Estimates for ideal, clean interfaces

cubic SrMg (100)/cubic calcium fluoride (110) was studied in surrogate r2SCAN+rVV10 (remark: this method failed a lab check: work of separation), where its work of separation per unit area equals 0.67 J/m^2. Within surrogate r2SCAN+rVV10, cubic palladium diarsenide (100)/cubic strontium zirconate (100) (remark: this method failed a lab check: work of separation) is found to have a work of separation per unit area of 0.93 J/m^2. orthorhombic titanium monoboride (001)/trigonal SrMg2N2 (0001) was studied in surrogate r2SCAN+rVV10 (remark: this method failed a lab check: work of separation), where its work of separation per unit area equals 2.28 J/m^2. cerium (001) deposited on Mg-terminated aluminium diboride-type magnesium diboride (0001) was studied in surrogate r2SCAN+rVV10 (remark: this method has passed no lab check, and failed one on pairs that react), where its interface separation energy equals 1.88 J/m^2. hexagonal CaAgP (10-10)/monoclinic zirconia (110) was studied in surrogate r2SCAN+rVV10, where its work of separation per unit area equals 1.27 J/m^2. Within surrogate r2SCAN+rVV10, orthorhombic nickel monosilicide (111)/tetragonal magnesium fluoride (100) (remark: this method failed a lab check: work of separation) is found to have a work of separation per unit area of 0.49 J/m^2. Within surrogate r2SCAN+rVV10, cubic HfRu (110)/orthorhombic lanthanum scandate (100) (remark: this method failed a lab check: work of separation) is found to have a work of separation per unit area of 2.32 J/m^2. Within surrogate r2SCAN+rVV10, hexagonal titanium (0001)/orthorhombic Nb3B4 (101) is found to have a work of separation per unit area of 5.62 J/m^2.